Machine-learning estimates, not calculations

L10 NbIr(101) on a tetragonal Ag2BaGeS4(001) substrate
functional: surrogate r2SCAN+rVV10
remark: this method failed a lab check: work of separation
interface separation energy: 2 J m⁻²

Ce(001)/Ti-terminated CaTiO3(010) interface
functional: surrogate r2SCAN+rVV10
remark: this method failed a lab check: a work of adhesion's change between two substrates
work of interfacial separation per unit area: 2.3 J m⁻²

P4/nmm LaCuOS(102) on Pnma LaScO3(100)
functional: surrogate r2SCAN+rVV10
interface separation energy: 1 J m⁻²

NaCl-type TbTe(100) on a tetragonal PbTiO3(210) substrate
functional: surrogate r2SCAN+rVV10
remark: this method failed a lab check: work of separation
interface separation energy: 1.7 J m⁻²

hexagonal TaSi2(10-10) on a tetragonal Ta4N5(001) substrate
functional: surrogate r2SCAN+rVV10
interface separation energy: 2.7 J m⁻²

B20 PdGa(110) on a body-centered tetragonal In(101) substrate
functional: surrogate r2SCAN+rVV10
interface separation energy: 2.2 J m⁻²

tetragonal HfO2(001) on a tetragonal Cu2WS4(001) substrate
functional: surrogate r2SCAN+rVV10
interface separation energy: 0.3 J m⁻²

hexagonal PtSb(10-10) on a trigonal Ti2O(01-11) substrate
functional: surrogate r2SCAN+rVV10
interface separation energy: 2.4 J m⁻²

Fm-3m Ag(111) on Pm-3m NdZn(100)
functional: surrogate r2SCAN+rVV10
interface separation energy: 2.1 J m⁻²

hexagonal TaB2(10-11) on an orthorhombic TlI(010) substrate
functional: surrogate r2SCAN+rVV10
remark: this method failed a lab check: work of separation
interface separation energy: 0.5 J m⁻²

tetragonal CuGaTe2(110) on an orthorhombic Si2CN4(100) substrate
functional: surrogate r2SCAN+rVV10
interface separation energy: 0.6 J m⁻²

Rh(001)/TeO2(101) interface
functional: surrogate r2SCAN+rVV10
remark: this method failed a lab check: a work of adhesion's change between two substrates
work of interfacial separation per unit area: 1.3 J m⁻²